Within ML-r2SCAN+rVV10, monoclinic Ge$_2$BiTe$_4$ (C2/m, #12) is found to have an elastic constant (C11) of 55 GPa.
Within ML-r²SCAN, monoclinic Ta$_3$Pd$_2$In$_4$ (C2/m, #12) is found to have an elastic constant (C11) of 211 GPa.
ZnPbB2O5 (P21/c) was studied in ML-r2SCAN+U, where its elastic constant (C11) equals 88 GPa.
hexagonal LaAuZn$_2$Ge (P6$_3$mc, #186) was studied in ML-r²SCAN, where its elastic constant (C11) equals 149 GPa.
hexagonal HfSe (P6$_3$/mmc, #194) was studied in ML-r²SCAN, where its elastic constant (C11) equals 197 GPa.
Within ML-r²SCAN, tetragonal Zr$_3$Ta$_2$TlZn$_2$Ir$_8$ (P-42m, #111) is found to have an elastic constant (C11) of 340 GPa.
rhombohedral Y$_4$SnTeCO (R-3, #148) was studied in ML-r²SCAN, where its elastic constant (C11) equals 144 GPa.
Within ML-r²SCAN, tetragonal Ru$_5$OsSi$_4$ (P4/mmm, #123) is found to have an elastic constant (C11) of 548 GPa.
Within ML-r²SCAN, tetragonal Co$_{16}$Ge$_4$B$_9$Os$_9$ (P-4m2, #115) is found to have an elastic constant (C11) of 440 GPa.
Within ML-r2SCAN+U, orthorhombic Cs$_2$CoGeO$_4$ (Cmc2$_1$, #36) is found to have an elastic constant (C11) of 80 GPa.
Within ML-r²SCAN, monoclinic Sr$_3$MgNi$_2$P$_6$O$_{21}$ (P2$_1$, #4) is found to have an elastic constant (C11) of 131 GPa.
orthorhombic ZrPd$_4$Cu (Pmmm, #47) was studied in ML-r²SCAN, where its elastic constant (C11) equals 244 GPa.